| Compound | Space group | Method | Largest longitudinal d [pC/N] |
|---|---|---|---|
| cubic Li₁₀B₁₄O₂₅Br₂ | F23 | ML-r2SCAN meta-GGA | 0.9 |
| SrHo2O4 | I41 | ML-r2SCAN meta-GGA | 1.7 |
| Ag2SiSe2S | Cmc21 | ML-r2SCAN+rVV10 and r2SCAN | 6.9 |
| monoclinic MgNiCl₄ | C2 | ML-r2SCAN+U and HSE06 | 0.9 |
| Zn2Si2As3P | C2 | ML-r2SCAN+rVV10 and r2SCAN | 0.8 |
| orthorhombic LiCd₂InSe₄ | Pmn2₁ | ML-r2SCAN meta-GGA | 7.0 |
| KMgAs3O9 | P-6c2 | ML-r2SCAN meta-GGA | 0.4 |
| orthorhombic Zn₃CaO₄ | Pmn2₁ | ML-r2SCAN meta-GGA | 28.3 |
| tetragonal ordered Mg₀.₅Zn₀.₅F₂ | I4₁md | ML-r2SCAN+U and HSE06 | 0.3 |
| hexagonal BaGeSi₃O₉ | P-6c2 | ML-r2SCAN meta-GGA | 0.4 |
| orthorhombic Ca₆SnP₅ | Fmm2 | ML-r2SCAN meta-GGA | 7.4 |
| orthorhombic CuMg₂GaS₄ | Pmn2₁ | ML-r2SCAN+rVV10 and r2SCAN | 5.5 |
| triclinic ZnAlSF₅ | P1 | ML-r2SCAN+U and HSE06 | 9.4 |
| tetragonal AgBTe₂ | I-42d | ML-r2SCAN+rVV10 and r2SCAN | 2.8 |
| monoclinic TiSnO₄ | Cm | ML-r2SCAN+U and HSE06 | 6.3 |
| monoclinic KInTeS | Cc | ML-r2SCAN+rVV10 and r2SCAN | 13.3 |
| rhombohedral NaGe₂N₃ | R3m | ML-r2SCAN meta-GGA | 2.9 |
| monoclinic FeInIrS₅ | Cc | ML-r2SCAN+rVV10 and r2SCAN | 5.4 |
| orthorhombic BaAg₂GeS₄ | I222 | ML-r2SCAN+rVV10 and r2SCAN | 1.3 |
| tetragonal SrCaCu₂F₈ | I-4 | ML-r2SCAN meta-GGA | 1.6 |
| BaAs6N8 | Imm2 | ML-r2SCAN meta-GGA | 8.4 |
| cubic Ce₃Cu₃Sb₄ | I-43d | ML-r2SCAN meta-GGA | 4.5 |
| tetragonal Mg₂SnSiP₄ | I-4 | ML-r2SCAN meta-GGA | 2.1 |
| rhombohedral Mg₃Ge₃Rh₆Au₂O₂₀ | R3 | ML-r2SCAN meta-GGA | 3.1 |
| orthorhombic Pb₁₅ZrO₁₇ | Pmm2 | ML-r2SCAN+rVV10 and r2SCAN | 4.7 |
| cubic Ca₄SiP₄ | P-43n | ML-r2SCAN+rVV10 and r2SCAN | 4.7 |
| NaY2RuIrH12 | R3m | ML-r2SCAN meta-GGA | 4.6 |
| orthorhombic Mg₉HgSe₆S₄ | Pmn2₁ | ML-r2SCAN+rVV10 and r2SCAN | 9.6 |
| triclinic MnMoIO₆ | P1 | ML-r2SCAN+U+rVV10 and HSE06 | 36.4 |
| tetragonal KMn₂InS₄ | I-42m | ML-r2SCAN+rVV10 and HSE06 | 4.8 |
| monoclinic SbS₂ | P2₁ | ML-r2SCAN+rVV10 and r2SCAN | 5.0 |
| hexagonal Tl₃AsO₄ | P6₃ | ML-r2SCAN meta-GGA | 13.2 |